Calculated results with some random noise added

compound & space group & case & method & remark & result \\
\hline
cubic In$_2$O$_3$ & - & N$_{O}$–W$_{In}$ center & approximate HSE & - & binding energy E$_b$ for N$_{O}^{+}$ + W$_{In}^{3+}$ → (N$_{O}$-W$_{In}$)$^{4+}$ (positive means attraction) -0.03 eV \\
monoclinic HfO$_2$ & P2$_1$/c & Zr$_{Hf}$–Zr$_{Hf}$ center & approximate HSE & - & binding energy E$_b$ for Zr$_{Hf}^{-}$ + Zr$_{Hf}^{0}$ → (Zr$_{Hf}$-Zr$_{Hf}$)$^{-}$ (positive means attraction) 0.18 eV \\
wurtzite GaN & P63mc & Ge on Ga's site next to Mn on Ga's site & approximate HSE & - & binding energy E$_b$ for Ge$_{Ga}^{+}$ + Mn$_{Ga}^{-}$ → (Ge$_{Ga}$-Mn$_{Ga}$)$^{0}$ (positive means attraction) 0.38 eV \\
alpha-quartz SiO2 & P3221 & Mg on Si's site next to P on Si's site & approximate HSE & the host may rearrange around Mg_Si(0) & binding energy E$_b$ for neutral defects (positive means attraction) 5.45 eV \\
diamond cubic Si & - & In$_{Si}$–Sb$_{Si}$ center & approximate HSE & - & binding energy E$_b$ for E$_F$ = E$_v$ + E$_g$/2 (positive means attraction) 0.52 eV \\
zinc-blende Si$_{0.5}$Ge$_{0.5}$ & - & B$_{Si}$–O$_{i}$ center, an ordered alloy & approximate HSE & B_Si(-1) can rearrange into a lower defect & binding energy E$_b$ for B$_{Si}^{-}$ + O$_{i}^{0}$ → (B$_{Si}$-O$_{i}$)$^{-}$ (positive means attraction) -0.3 eV \\
wurtzite AlN & P63mc & Ge on Al's site next to Ti on Al's site & approximate HSE & - & binding energy E$_b$ for Ge$_{Al}^{+}$ + Ti$_{Al}^{0}$ → (Ge$_{Al}$-Ti$_{Al}$)$^{+}$ (positive means attraction) 0.35 eV \\
diamond-cubic Ge & - & In$_{Ge}$–H$_{i}$ center & approximate HSE & - & binding energy E$_b$ for E$_F$ = E$_v$ + E$_g$/2 (positive means attraction) 1.03 eV \\